Neural-network predictions (not simulated directly)

Within ML-r2SCAN+rVV10, the Ta3As4(210) surface (Pnnm) is found to have a surface energy per unit area of 1.51 J m⁻². Within ML-r2SCAN meta-GGA, the SnPdNb(103) surface (Pnma) is found to have a surface energy per unit area of 1.43 J m⁻². the Co5SiP2(100) surface (P4/nmm) was studied in ML-r2SCAN+rVV10, where its surface energy per unit area equals 1.99 J m⁻². The (001) surface of Na3ScCr2O6 (C2/m) was studied in ML-r2SCAN+U, where its surface energy per unit area equals 1.23 J m⁻². Within ML-r2SCAN+rVV10, the NpLiCsCl6(2-1-16) surface (P-31c) is found to have a surface energy per unit area of 0.22 J m⁻². Within ML-r2SCAN meta-GGA, the CdCo2Tb2(201) surface (Cmmm) is found to have a surface energy per unit area of 1.23 J m⁻². The (10-1) surface of RaZr2O5 (C2/m) was studied in ML-r2SCAN meta-GGA, where its surface energy per unit area equals 0.91 J m⁻². Within ML-r2SCAN meta-GGA, the (0001) surface of La3N2 (P-3m1) is found to have a surface energy per unit area of 0.60 J m⁻².